These calculated values have been blurred a little, so none is exact

## sinoite (Si₂N₂O), vacant Si site
approximate HSE06 results
remark: the host may rearrange around v_Si(-2); v_Si can rearrange into a lower defect
(0/2−) CTL above the VBM: 2.61 eV